| formula | space group | functional | product of resistivity and mean free path [×10⁻¹⁶ Ω m²] |
|---|---|---|---|
| Mg3Ni2Sr4 | P2/m | ML-r²SCAN | 24.7 |
| Ca2IrNi3Sn4 | P-4m2 | ML-r²SCAN | 16.2 |
| Ag12In2MgZn5 | P21/c | ML-r²SCAN | 12.9 |
| Pd3Se5 | P-1 | ML-r²SCAN | 36.8 |
| Bi2GaSrZn | I-4m2 | ML-r²SCAN | 25.1 |
| GdRu2B2 | Fddd | ML-r²SCAN | 24.8 |
| Cs2BaInBi2 | Pmc21 | ML-r2SCAN+rVV10 | 87 |
| AlIr2O6 | Pbcn | ML-r²SCAN | 44.5 |
| Fe5Ir2Zr5 | C2/m | ML-r²SCAN | 20.4 |
| Co8Cu | I4/mmm | ML-r²SCAN | 8.0 |
| Zr2Zn2InGa | P-6m2 | ML-r²SCAN | 23.1 |
| CoHfV2 | P21/m | ML-r²SCAN | 15.7 |